Estimates, from a fitted model

For each compound: ML-estimated bandgap [electronvolts]; ML-estimated dielectric constant; ML-estimated heat of formation [eV/atom]; ML-estimated Debye temperature [K]; ML-estimated coefficient of thermal conductivity [W/(m K)]
Sr6V6S17: 0.69, 21, -1.5, 290, 0.70
K₁.₉Li₀.₁ZnTe₂: 2.84, 9, -1.0, 160, 0.89
BaTeP2: 1.38, 13, -1.0, 200, 1.57
LiTi2Se0.7O3.3 (Fd-3m): 0.56, 25, -2.8, 530, 2.13
CeNa2N2 (P-3m1): 1.79, 19, -0.9, 410, 6.4
Ba₀.₉₄Ti₁.₁₇Mn₀.₇₆₉₅Fe₀.₀₄₀₅O₆: 1.65, 21, -2.6, 370, 2.02
Cs₀.₉₉Rb₀.₀₁Se₂Yb: 2.11, 11, -1.8, 170, 1.20
CdTe0.9S0.1: 1.45, 11, -0.53, 160, 2.13
ClCoB₄: 1.33, 12, -0.39, 660, 23.8
BiV3Pb2.95Cu0.05O12: 2.34, 36, -1.9, 270, 1.14
AlAgGeO₄: 3.80, 6.4, -2.1, 330, 2.08
Ag₂BaSiS₄: 2.40, 11, -1.1, 220, 0.54
ReTe3Cl5: 1.28, 9, -0.57, 140, 1.04
HoPS: 1.29, 19, -1.7, 360, 3.42
ZnLi₂Si₃S₈ (P2₁2₁2₁): 4.07, 7.3, -1.0, 340, 2.05
ZrI₄: 2.38, 6.9, -1.0, 110, 0.75
Nd(AlS2)3: 2.81, 14, -1.6, 340, 1.22
ordered Hg₀.₂₅Cd₀.₇₅Se: 0.94, 12, -0.60, 170, 1.62
K₂Sb₀.₉As₀.₁AgS₄: 2.19, 9, -0.73, 190, 0.66
HgGa4Sb4Te0.9S0.1: 0.47, 18, -0.21, 220, 2.40
NaH3Te1.9S0.1O6: 4.22, 9, -1.2, 280, 1.13
Mn1.7Co0.3SnS4: 1.50, 17, -0.77, 300, 1.69
PdNa₂O₂: 1.69, 10, -1.3, 370, 4.22
NbLa₂KO₆ (P2₁/c): 4.16, 23, -3.3, 350, 1.86
PrLaTeO₄: 2.75, 17, -2.9, 330, 1.58
FeAgS₁.₈₈Se₀.₁₂: 0.76, 14, -0.39, 220, 2.80
Pb2Br0.98O0.02: 1.09, 47, -0.48, 110, 4.06
Cu₂HfBa₂Se₅: 1.29, 19, -1.5, 220, 0.74
Ca₄Si₃NiO₁₁: 4.82, 10, -3.1, 570, 2.57
Tl₀.₅₆Pb₀.₄₄Te₀.₄₅Se₀.₃₅S₀.₂: 0.58, 53, -0.38, 130, 0.383
Na₀.₈₅Li₀.₁₅InI₄O₁₂: 4.25, 11, -0.71, 230, 1.10
Li₄.₀₃Ga₀.₉₇TeO₆: 4.73, 12, -2.1, 560, 2.55